1. Al₃In₂K₃La₂Te₁₂ (Ima2, No. 46), neutral vacancy on the Te sublattice (V_Te), tellurium-rich environment: ML-DFT-r2SCAN formation energy 1.66 eV
2. Sc3GaN (Cmcm), neutral Sc vacancy, Sc-rich: ML-DFT-r2SCAN formation energy 2.90 eV
3. Zr2CrFe3 (P63/mmc), neutral Cr vacancy, Cr-rich: ML-DFT-r2SCAN formation energy 1.83 eV
4. CaRh2O4 (Fd-3m), neutral O vacancy, O-rich: ML-DFT-r2SCAN formation energy 3.36 eV
5. AuNTi₂ (P4/nmm, No. 129), neutral vacancy on the N sublattice (V_N), nitrogen-rich environment: ML-DFT-r2SCAN formation energy 4.00 eV
6. Co₂O₂S (P6₃/mmc, No. 194), neutral vacancy on the Co sublattice (V_Co), cobalt-rich environment: ML-DFT-r2SCAN formation energy 1.97 eV
7. Ge3B2Te3C4 (Immm), neutral B vacancy, B-rich: ML-DFT-r2SCAN formation energy 3.06 eV
8. BiGd₃O₆ (R3̄m, No. 166), neutral vacancy on the O sublattice (V_O), oxygen-rich environment: ML-DFT-r2SCAN formation energy 4.40 eV